Surrogate-model predictions

crystal  method  remark  separation work [J/m^2]
P-3m1 Ti2O(10-10) on Fm-3m MgO(100)  ML-r²SCAN+rVV10  this method failed a lab check: work of separation  1.78